Estimates from a network trained on simulations for real and hypothetical materials

ML-r2SCAN shifted to the HSE06 gap predicts that BaPaNbV2O11 (space group P4mm) has a double refraction for 589 nm light of 0.05.